ML-r2SCAN+rVV10 predicts that ScNb4Cr3O16 (Pm-3m) has a maximum sphere-projected spin moment of 2.32 Bohr magnetons.
ML-r²SCAN gives orthorhombic CrY2C3 (Immm) a maximum sphere-projected spin moment of 1.46 Bohr magnetons.
ML-r²SCAN gives tetragonal Al4CrZr5 (P4/mmm) a maximum sphere-projected spin moment of 2.54 Bohr magnetons.
ML-r2SCAN+U gives triclinic Np2Mg2SrTeO12 (P-1) a maximum sphere-projected spin moment of 1.00 Bohr magnetons.
ML-r2SCAN+U predicts that cubic FeBiCaInO6 (F-43m) has a maximum sphere-projected spin moment of 3.88 Bohr magnetons.
ML-r²SCAN predicts that orthorhombic Pt2Ni3Ga3 (Immm) has a maximum sphere-projected spin moment of 0.38 Bohr magnetons.
ML-r2SCAN+U gives Cd2NiTeO6 (Fm-3m) a maximum sphere-projected spin moment of 1.71 Bohr magnetons.
ML-r²SCAN gives monoclinic PtCr3O6 (P2/m) a maximum sphere-projected spin moment of 2.33 Bohr magnetons.
ML-r²SCAN gives tetragonal Cu5ZnMn4 (P4/mmm) a maximum sphere-projected spin moment of 3.93 Bohr magnetons.
ML-r2SCAN+U predicts that monoclinic Mn7Al4Sb4PtO24 (Pc) has a maximum sphere-projected spin moment of 4.23 Bohr magnetons.
ML-r2SCAN+rVV10 predicts that orthorhombic ULiRbS3 (Cmcm) has a maximum sphere-projected spin moment of 1.91 Bohr magnetons.
ML-r²SCAN predicts that Rb4PuMn3Ag3P2S13 (P-1) has a maximum sphere-projected spin moment of 4.22 Bohr magnetons.
ML-r²SCAN gives orthorhombic Ag10In5Sc15Eu3Ba2 (Pmmm) a maximum sphere-projected spin moment of 6.80 Bohr magnetons.
ML-r2SCAN+U gives tetragonal ordered Ba0.5Sr0.5MnF4 (I4_1/a) a maximum sphere-projected spin moment of 4.18 Bohr magnetons.
ML-r²SCAN gives monoclinic Ir2AlSr6O12 (C2/m) a maximum sphere-projected spin moment of 0.73 Bohr magnetons.
ML-r2SCAN+U predicts that trigonal VTa16Ba7O48 (P-31m) has a maximum sphere-projected spin moment of 2.18 Bohr magnetons.
ML-r²SCAN gives orthorhombic ZnIrNb2 (Fmm2) a maximum sphere-projected spin moment of 0.35 Bohr magnetons.
ML-r²SCAN gives tetragonal Ga5PdU (P4/mmm) a maximum sphere-projected spin moment of 2.24 Bohr magnetons.
ML-r²SCAN gives HgPtNiO6 (P-31c) a maximum sphere-projected spin moment of 0.72 Bohr magnetons.
ML-r2SCAN+rVV10 predicts that hexagonal IrTaOF7 (P6_3/m) has a maximum sphere-projected spin moment of 0.40 Bohr magnetons.
ML-r²SCAN gives Mo2CrW3 (R-3m) a maximum sphere-projected spin moment of 0.77 Bohr magnetons.
ML-r²SCAN gives tetragonal AgCo9V2 (P4/mmm) a maximum sphere-projected spin moment of 1.95 Bohr magnetons.
ML-r2SCAN+U predicts that monoclinic Bi2Mo2O7 (C2/m) has a maximum sphere-projected spin moment of 1.06 Bohr magnetons.
ML-r²SCAN predicts that CrFeAlSi (F-43m) has a maximum sphere-projected spin moment of 2.10 Bohr magnetons.